Machine-learning estimates, not calculations

Compound  Case  Method  Migration barrier [eV]
tetragonal zirconium(IV) oxide  Bi interstitial migration, 5+ charge state  ML-predicted r2SCAN  2.86